crystal & theory & remark & ΔVT [V] \\
\hline
amorphous SiO2/HfO2 with a mixed-oxide dipole layer (75% Nb, 25% Ti) & ML-r2SCAN & a learned potential made the glass; this method failed a lab check; the HfO2 is largely crystalline & -0.199 \\
amorphous SiO2/HfO2 with an oxide layer of 75% Nb and 25% Ag & ML-r2SCAN & a learned potential made the glass; this method failed a lab check; the HfO2 is largely crystalline & -0.443 \\
amorphous SiO2/HfO2 with a mixed-oxide dipole layer (75% V, 25% Nb) & ML-r2SCAN & a learned potential made the glass; this method failed a lab check; the HfO2 is largely crystalline & -0.245 \\
amorphous SiO2/HfO2 with a mixed-oxide dipole layer (75% Yb, 25% Sc) & ML-r2SCAN & a learned potential made the glass; this method failed a lab check; the HfO2 is largely crystalline & -0.225 \\
amorphous SiO2/HfO2 with an oxide layer of 75% Tl and 25% Ga & ML-r2SCAN & a learned potential made the glass; this method failed a lab check; the HfO2 is largely crystalline & -1.036 \\
amorphous SiO2/HfO2 with a mixed-oxide dipole layer (75% Sn, 25% Nb) & ML-r2SCAN & a learned potential made the glass; this method failed a lab check; the HfO2 is largely crystalline & -0.092 \\
amorphous SiO2/HfO2 with a mixed-oxide dipole layer (75% Cs, 25% Ce) & ML-r2SCAN & a learned potential made the glass; this method failed a lab check; the HfO2 is largely crystalline & -1.641 \\
amorphous SiO2/HfO2 with a mixed-oxide dipole layer (75% Ga, 25% Sn) & ML-r2SCAN & a learned potential made the glass; this method failed a lab check; the HfO2 is largely crystalline & 0.082 \\